Machine-learning estimates, not calculations

## Ia-3 Ho2O3(110) on R-3c LaAlO3(10-14)
ML-estimated r2SCAN+rVV10 results
W_sep: 1.91 J m⁻²

## Ti(0001) [P6_3/mmc]/TaSb2(20-1) [C2/m]
ML-estimated r2SCAN+rVV10 results
W_sep: 3.03 J m⁻²

## Fm-3m KBr(100) on Pbcm TlF(100)
ML-estimated r2SCAN+rVV10 results
W_sep: 0.22 J m⁻²

## Fm-3m Co(111) on Pm-3m YPt3(100)
ML-estimated r2SCAN+rVV10 results
W_sep: 3.95 J m⁻²

## Zr3Al3C5(0001) [P6_3/mmc]/Bi(0001) [R-3m]
ML-estimated r2SCAN+rVV10 results
W_sep: 1.05 J m⁻²

## Si(100) [Fd-3m]/Ce2N2Se(01-11) [P-3m1]
ML-estimated r2SCAN+rVV10 results
W_sep: 1.89 J m⁻²

## TiGe2(010) [Fddd]/Co(100) [Fm-3m]
ML-estimated r2SCAN+rVV10 results
W_sep: 3.6 J m⁻²

## PaIr3(100) [Pm-3m]/TiC(100) [Fm-3m]
ML-estimated r2SCAN+rVV10 results
W_sep: 3.33 J m⁻²